# ML estimates for real and hypothetical materials

Formula; Space group; Functional; Incompressibility [GPa]
Eu₂Pt₄AlSi; Amm2; ML-DFT-r2SCAN; 114